Estimates from a network trained on simulations for known or invented materials.

Q: What does ML-HSE06 give for an O-on-Li antisite defect (OLi) in LiO (lithium peroxide) in C2/m, No. 12 (remark: further charges may be stable)?
A: The (0/−1) acceptor level above the valence band is 2.08 eV.

Q: What does ML-r²SCAN with HSE06 band edges give for a F dopant on an O site (F_O) in HoVO4 (holmium orthovanadate) in C2/m, No. 12 (remark: further charges may be stable; 4f levels left out)?
A: The (0/−1) acceptor level above the valence band is 4.62 eV.

Q: What does ML-r²SCAN with HSE06 band edges give for an Os dopant on a Si site (OsSi) in Zn2SiO4 (zinc silicate) in Pnma, No. 62 (remark: further charges may be stable)?
A: The (0/−1) acceptor level above the valence band is 4.32 eV.

Q: What does ML-r²SCAN with HSE06 band edges give for an Al dopant on a Si site (AlSi) in high-barium disilicate (remark: further charges may be stable)?
A: The (0/−1) acceptor level above the valence band is 1.74 eV.